Values estimated by a neural network:

compound & space group & method & result \\
\hline
Ba$_2$O$_8$Sn$_3$ & P6$_3$mc & ML-r2SCAN & optical dielectric constant calculated with r2SCAN 3.52 \\
O$_8$RhSr$_4$Ti & R3c & ML-HSE06 & high-frequency dielectric constant 4.76 \\
LuFeO3 & Pnma & ML-HSE06 & high-frequency dielectric constant 5.03 \\
C$_8$H$_{10}$Br$_2$MnTm$_4$O$_2$ & C2/c & ML-HSE06 & high-frequency dielectric constant 3.86 \\